Estimated by a model fitted to DFT

Fm-3m CrN(100) on I-42m Cu2WS4(001) / ML-predicted r2SCAN+rVV10 / interfacial work of separation 0.47 J/m²
C2/m Ni3Sn4(001) on Pm-3m AuZn(111) / ML-predicted r2SCAN+rVV10 / interfacial work of separation 1.96 J/m²
tantalum digermanide (10-10) [P6_222] grown on tin dioxide (110) [P4_2/mnm] / ML-predicted r2SCAN+rVV10 (remark: this method failed a lab check: work of separation) / interfacial work of separation 2.33 J/m²
tantalum(100) [Im-3m] grown on CaZnF4(001) [I4_1/a] / ML-predicted r2SCAN+rVV10 (remark: this method failed a lab check: work of separation) / interfacial work of separation 1.74 J/m²
titanium ditelluride (0001) [P-3m1] grown on Zr5Al3C(10-11) [P6_3/mcm] / ML-predicted r2SCAN+rVV10 / interfacial work of separation 1.47 J/m²
copper(111)/titanium dioxide (001) (brookite type) / ML-predicted r2SCAN+rVV10 (remark: this method failed a lab check: a work of adhesion's change between two substrates) / interfacial work of separation 1.12 J/m²
magnesium chloride (0001) [P-3m1] grown on strontium oxide (100) [Fm-3m] / ML-predicted r2SCAN+rVV10 / interfacial work of separation 0.25 J/m²
iridium oxide (101) [P4_2/mnm] grown on YIr2(111) [Fd-3m] / ML-predicted r2SCAN+rVV10 / interfacial work of separation 4.59 J/m²
Pmn21 Cu2MgSiSe4(010) on Pnma BaH2(001) / ML-predicted r2SCAN+rVV10 / interfacial work of separation 0.98 J/m²
barium zincate (10-10) [P3_121] grown on RbDyO2(0001) [R-3m] / ML-predicted r2SCAN+rVV10 / interfacial work of separation 0.71 J/m²
nickel disilicide (111) [Fm-3m] grown on carbon(0001) [P6_3/mmc] / ML-predicted r2SCAN+rVV10 / interfacial work of separation 0.29 J/m²
platinum silicide (100) [Pnma] grown on zirconium ditelluride (0001) [P-3m1] / ML-predicted r2SCAN+rVV10 / interfacial work of separation 0.67 J/m²
V3Ge(100) [Pm-3n] grown on lithium sulfide (111) [Fm-3m] / ML-predicted r2SCAN+rVV10 (remark: this method failed a lab check: work of separation) / interfacial work of separation 0.97 J/m²
V3S(110) [I-42m] grown on Ti6O(0001) [P-31c] / ML-predicted r2SCAN+rVV10 / interfacial work of separation 3.97 J/m²
Ru7B3(10-10) [P6_3mc] grown on Mo3Ge(100) [Pm-3n] / ML-predicted r2SCAN+rVV10 / interfacial work of separation 5.29 J/m²
barium trisulfide (100) [P-42_1m] grown on RbLuSe2(11-20) [R-3m] / ML-predicted r2SCAN+rVV10 / interfacial work of separation 0.55 J/m²